{"formula": "monoclinic Sr2Mn3(HPO4)2(PO4)2", "sg": "P21/c", "xc": "ML-r2SCAN+U", "average electron effective mass [m_e]": 0.5}
{"formula": "orthorhombic Cs2SiTeSe2", "sg": "Cmcm", "xc": "ML-r2SCAN+rVV10", "average electron effective mass [m_e]": 0.9}
{"formula": "triclinic Th9H18Br2N6OCu", "sg": "P-1", "xc": "ML-r2SCAN+rVV10", "average electron effective mass [m_e]": 2.7}
{"formula": "rhombohedral ZnCrGe(PO4)3", "sg": "R3c", "xc": "ML-r2SCAN+U", "average electron effective mass [m_e]": 1.6}
{"formula": "orthorhombic TlYbBr3", "sg": "Pnma", "xc": "ML-r2SCAN+rVV10", "average electron effective mass [m_e]": 0.5}
{"formula": "triclinic BaAg2TiSeS3", "sg": "P1", "xc": "ML-r2SCAN", "average electron effective mass [m_e]": 1.5}
{"formula": "Sr2MoO5", "sg": "Pna21", "xc": "ML-r2SCAN", "average electron effective mass [m_e]": 6}
{"formula": "trigonal Fe3PtGa5O14", "sg": "P321", "xc": "ML-r2SCAN", "average electron effective mass [m_e]": 16}
{"formula": "orthorhombic BaPbAl4O8", "sg": "Imm2", "xc": "ML-r2SCAN", "average electron effective mass [m_e]": 1.2}
{"formula": "orthorhombic FrPbI3", "sg": "Pnma", "xc": "ML-r2SCAN+rVV10", "average electron effective mass [m_e]": 0.5}
{"formula": "Rb2VBr2Cl4", "sg": "I4/mmm", "xc": "ML-r2SCAN+U+rVV10", "average electron effective mass [m_e]": 3}
{"formula": "monoclinic NaCeSe2Cl", "sg": "C2/m", "xc": "ML-r2SCAN+rVV10, without spin-orbit coupling, over all directions", "average electron effective mass [m_e]": 43}
{"formula": "triclinic K2Sm4O7", "sg": "P-1", "xc": "ML-r2SCAN", "average electron effective mass [m_e]": 0.6}
{"formula": "MnPaP2N6", "sg": "C2/c", "xc": "ML-r2SCAN", "average electron effective mass [m_e]": 4}
{"formula": "monoclinic ordered Sn0.5Ge0.5Se", "sg": "P21/m", "xc": "ML-r2SCAN+rVV10", "average electron effective mass [m_e]": 0.27}
{"formula": "orthorhombic Na2BeTe2", "sg": "Ibam", "xc": "ML-r2SCAN+rVV10", "average electron effective mass [m_e]": 0.6}